* Sb(0001)/BeAl2O4(100) (olivine type): ML-r²SCAN+rVV10 with HSE06 band edges barrier height Φ_Bn 5.38 eV
* CuPd(110) on Y2Si2O7(110) (thortveitite structure): ML-r²SCAN+rVV10 with HSE06 band edges barrier height Φ_Bn 2.90 eV
* CoAl(110)/CdF2(111) (fluorite type): ML-r²SCAN+rVV10 with HSE06 band edges barrier height Φ_Bn 0.22 eV
* Cu(001) on In2O3(11−20) (corundum structure): ML-r²SCAN+rVV10 with HSE06 band edges barrier height Φ_Bn -0.44 eV
* Cu3Au(111)/Ca-terminated CaSnO3(010) (orthorhombic perovskite type): ML-r²SCAN+rVV10 with HSE06 band edges barrier height Φ_Bn 0.89 eV
* Pt(001)/YF3(001) (β-YF3 type): ML-r²SCAN+rVV10 with HSE06 band edges barrier height Φ_Bn 5.38 eV
* Fe(110) on SiC(110) (zinc blende structure): ML-r²SCAN+rVV10 with HSE06 band edges barrier height Φ_Bn 0.49 eV
* Re(0001)/Li2SiO3(100) (lithium metasilicate type): ML-r²SCAN+rVV10 with HSE06 band edges barrier height Φ_Bn 3.11 eV